Calculated results with some random noise added

zinc-blende BN, substitutional O on the N sublattice beside a Mg_B substitution | approximate HSE06 | reaction energy gain for Mg_B(-1) + O_N(+1) → Mg_B–O_N(0) 1.98 eV
HfZrO4 in Pc, magnesium on the hafnium site paired with nitrogen at an oxygen site, an ordered alloy | approximate HSE06 (remark: the host may rearrange around N_O(+5); N_O(+5) may not be converged) | binding energy (positive if they attract) (Mg_Hf(-2) + N_O(+5) → Mg_Hf–N_O(+3)) 3.44 eV
monoclinic ZrO2 in P21/c, Ga_Zr-Mg_Zr pair | approximate HSE06 | complex binding energy, Ga_Zr(-1) + Mg_Zr(-2) → Ga_Zr–Mg_Zr(-3) -0.25 eV
zinc-blende GaAs, nearest-neighbour pair of the S_As substitutional defect and a single H interstitial | approximate HSE06 | binding energy of the pair in charge state 0 0.57 eV
cuprite Cu2O, missing copper atom beside zinc substituting for copper | approximate HSE06 | complex binding energy, Zn_Cu(+1) + v_Cu(-1) → Zn_Cu–v_Cu(0) 1.21 eV
silicon, Al_Si-As_Si pair | approximate HSE06 | binding energy when E_F lies at the conduction band's bottom 0.91 eV
wurtzite GaN, Mg_Ga-Mg_Ga pair | approximate HSE06 | reaction energy gain for Mg_Ga(-1) + Mg_Ga(0) → Mg_Ga–Mg_Ga(-1) 0.36 eV
wurtzite AlN in P63mc, substitutional germanium on the aluminum sublattice paired with germanium in place of one aluminum atom | approximate HSE06 (remark: the host may rearrange around Ge_Al–Ge_Al(-2)) | binding energy when E_F lies at the conduction band's bottom 0.05 eV
molybdenite (MoS2) in P63/mmc, extra H atom between lattice sites paired with Cl on the S sublattice at nearest-neighbour distance | approximate HSE06 | binding energy of the complex formed via Cl_S(0) + H_i(-1) → Cl_S–H_i(-1) 0.33 eV
β-Ga2O3 in C2/m, Mg on the Ga sublattice directly beside F occupying one O site | approximate HSE06 | binding energy (positive if they attract) (Fermi level at mid-gap) 0.89 eV
m-HfO2, interstitial Li beside an Y atom occupying a Hf site | approximate HSE06 | fixed-charge binding energy for Y_Hf(-1) + Li_i(+1) → Y_Hf–Li_i(0) 0.25 eV
α-Al2O3, F on O's site next to Mg on Al's site | approximate HSE06 | binding energy (positive if they attract) (Fermi level at mid-gap) 0.07 eV
InGaZnO4 in P2/m, Hf_In substitution next to a fluorine atom at an interstitial site, an ordered alloy | approximate HSE06 (remark: Hf_In–F_i can rearrange into a lower defect; F_i can rearrange into a lower defect) | Fermi-level-dependent binding energy at the conduction band's bottom 0.2 eV
wurtzite ZnO in P63mc, Ga_Zn substitution paired with a Na atom occupying a Zn site | approximate HSE06 (remark: a level of Na_Zn may be missing) | binding energy for all-neutral constituents 2.46 eV
zinc-blende ZnS, Na on Zn's site next to a vacancy of S | approximate HSE06 | binding energy (positive if they attract) (Na_Zn(-1) + v_S(0) → Na_Zn–v_S(-1)) 1.24 eV
zinc-blende ZnSe, nearest-neighbour pair of a single Al atom replacing Zn and the Se vacancy | approximate HSE06 (remark: the host may rearrange around Al_Zn–v_Se(-1)) | energy released by the reaction Al_Zn(+1) + v_Se(0) + 2 e⁻ → Al_Zn–v_Se(-1) 0.95 eV
hexagonal GeO2, Si on Ge's site next to interstitial H | approximate HSE06 (remark: the host may rearrange around Si_Ge–H_i(-1); the host may rearrange around H_i(-1)) | Fermi-level-dependent binding energy at the conduction band's bottom 0.05 eV
diamond (C), As_C-H_i complex | approximate HSE06 | binding energy of the 0 complex 1.01 eV
diamond-cubic Ge in Fd-3m, N on the Ge site beside B on the Ge site | approximate HSE06 | binding energy (positive if they attract) (B_Ge(-1) + N_Ge(-1) + 2 e⁻ → B_Ge–N_Ge(-4)) -0.45 eV
HfSiO4 in I41/amd, Si on Hf's site next to Ti on Hf's site | approximate HSE06 (remark: Si_Hf–Ti_Hf(-4) may not be converged) | binding energy with the Fermi level at the conduction band's bottom -0.49 eV
cubic InP in F-43m, Zn atom occupying an In site beside C substituting for P | approximate HSE06 (remark: C_P–Zn_In(+2) can rearrange into a lower defect; the host may rearrange around C_P–Zn_In(+2)) | binding energy of the complex formed via C_P(-1) + Zn_In(-1) + 4 h⁺ → C_P–Zn_In(+2) 0.48 eV
rutile (TiO2), substitutional Mg on the Ti site and Nb substituting for Ti side by side | approximate HSE06 (remark: sensitive to the host's soft mode) | pair binding energy for a Fermi level at mid-gap 0.31 eV
zinc-blende SiC, N on C's site next to O on C's site | approximate HSE06 | binding energy (positive if they attract) (N_C(+1) + O_C(0) → N_C–O_C(+1)) -0.14 eV
bixbyite Y2O3, single O interstitial and interstitial O on neighbouring sites | approximate HSE06 | defect-pair binding energy for O_i(0) + O_i(+1) → O_i–O_i(+1) -0.29 eV